Estimates for ideal, clean interfaces

cubic ZnS(111)A covered by ThOS(001) by surrogate r2SCAN+rVV10 => ideal work of separation (W_sep) 0.33 J/m²
SnF₃(110) covered by Tm(0001) by surrogate r2SCAN+rVV10 (remark: this method failed a lab check: work of separation) => ideal work of separation (W_sep) 4.16 J/m²
P63/mmc Zr3Al3C5(0001) on Immm Ti3B4(001) by surrogate r2SCAN+rVV10 => ideal work of separation (W_sep) 3.51 J/m²
B(10-11) covered by LiGa(111) by surrogate r2SCAN+rVV10 (remark: this method failed a lab check: work of separation) => ideal work of separation (W_sep) 2.38 J/m²
TiSi(110) covered by Au(111) by surrogate r2SCAN+rVV10 (remark: this method has passed no lab check, and failed one on pairs that react) => separation work 2.5 J/m²
CaZrO₃(001) covered by Sn(100) by surrogate r2SCAN+rVV10 (remark: this method failed a lab check: work of separation) => ideal work of separation (W_sep) 0.68 J/m²
LaVO₄(001) covered by LaGa₂(0001) by surrogate r2SCAN+rVV10 (remark: this method failed a lab check: work of separation) => ideal work of separation (W_sep) 1.83 J/m²
LaTaO₄(100) covered by WC(10-11) by surrogate r2SCAN+rVV10 (remark: this method failed a lab check: work of separation) => ideal work of separation (W_sep) 2.35 J/m²